Source of all values: a machine-learned model estimating the named method's output, not calculations or measurements. Some random noise has been added.

Surrogate r2SCAN meta-GGA | an extra Ti atom between lattice sites placed at the Sc₂O₃-on-Si₃Ge(001) interface (remark: an idealized interface; a learned potential made the glass) | segregation energy (dopant energy at the best interface site minus that inside the semiconductor) | -2.11 eV
For reference, the surrogate r2SCAN meta-GGA segregation energy (minimum dopant energy over interface sites minus its energy within the semiconductor) for an interstitial Cu atom at the alpha-FeSi₂ (tetragonal)/Si(001) interface (remark: an idealized interface) is about -1.4 eV.
[surrogate r2SCAN meta-GGA] The segregation energy per atom (most stable interface position minus a position inside the semiconductor) for an interstitial Zr atom at the junction of Zr₅Te₄ (relaxed from COD 8101423) and Si(001) (remark: an idealized interface) is -2.65 eV.
Surrogate r2SCAN meta-GGA predicts the interfacial segregation energy (energy at the preferred interface site, taking the semiconductor interior as zero) for the H_i defect at the interface of Si(111) with an overlayer of Zr₂Si (relaxed from COD 2310931) (remark: an idealized interface) to be about -1.7 eV.
For GdSi on SiGe(001) with substitutional Ga at the interface (remark: an idealized interface), surrogate r2SCAN meta-GGA gives the segregation energy (minimum dopant energy over interface sites minus its energy within the semiconductor) as -0.3 eV.
Density functional theory with surrogate r2SCAN meta-GGA puts the segregation energy (best interface site versus semiconductor bulk, negative values favour pile-up) for H at an interstitial site where Er (hcp) meets Si(110) (remark: an idealized interface) at about -2.3 eV.
For the segregation energy per atom (most stable interface position minus a position inside the semiconductor) of one Hf atom in an interstitial position at the interface of Si(001) with an overlayer of Y₀.₈Al₀.₂O₁.₅ (remark: an idealized interface; a learned potential made the glass), surrogate r2SCAN meta-GGA yields -2.9 eV.
Property: segregation energy (final minus initial energy as the dopant leaves the semiconductor interior for the best interface site); system: the NiGe/Ge(001) interface with the F interstitial (remark: an idealized interface); surrogate r2SCAN meta-GGA value: -1.0 eV.
Estimated segregation energy (energy change on moving the dopant from inside the semiconductor to its most stable interface site) for the Cl interstitial at the Lu (hcp)/Si(111) interface (remark: an idealized interface) (surrogate r2SCAN meta-GGA): -5.3 eV.
The short answer is that the surrogate r2SCAN meta-GGA bulk-to-interface transfer energy (dopant energy at the best interface site minus that in the semiconductor) for one Zn atom in an interstitial position at the Ta₅Si₃/Ge(001) interface (remark: an idealized interface) is -2.8 eV.
